Y2Hf2Cr2CoO12 [C2/m]; ML-r2SCAN+U and HSE06; electronic contribution to the dielectric constant: 5.28
Mg4LaRb4H15 [Pmc21]; ML-r²SCAN; electronic contribution to the dielectric constant: 3.44
Ba(ClO3)2·H2O [P-1]; ML-r²SCAN; clamped-ion permittivity ε∞ computed with the r2SCAN functional: 2.57
Cu2SrGeS4 [P3121]; ML-r²SCAN; electronic contribution to the dielectric constant: 6.93
MnFe2Sb2P6O24 [R-3]; ML-HSE06; electronic contribution to the dielectric constant: 2.95
SrGeTeO6 [P312]; ML-HSE06; electronic contribution to the dielectric constant: 3.12
Na2RbSbO4 [I-42m]; ML-r²SCAN; clamped-ion permittivity ε∞ computed with the r2SCAN functional: 2.67
K3LiSe2O8 [P-3m1]; ML-HSE06; electronic contribution to the dielectric constant: 2.46
Al6Ti4Ca3Rb2O21 [P3]; ML-r²SCAN; electronic contribution to the dielectric constant: 3.05
BaRaTe2Pb2O12 [I-42m]; ML-r²SCAN; clamped-ion permittivity ε∞ computed with the r2SCAN functional: 4.19
Al3Cs2HO5 [P-3]; ML-r²SCAN; clamped-ion permittivity ε∞ computed with the r2SCAN functional: 2.76
GaYLa2O6 [P21/c]; ML-r²SCAN; electronic contribution to the dielectric constant: 4.44
strontium polonide (SrPo) [Fm-3m]; ML-r2SCAN and r2SCAN+rVV10; electronic contribution to the dielectric constant: 6.17
W3MoY2BaO16 [Cm]; ML-HSE06; electronic contribution to the dielectric constant: 3.49
MnTi2ScSr2O9 [P-1]; ML-HSE06; electronic contribution to the dielectric constant: 4.72
Hf4Dy8O21F3 [P-1]; ML-HSE06; electronic contribution to the dielectric constant: 3.96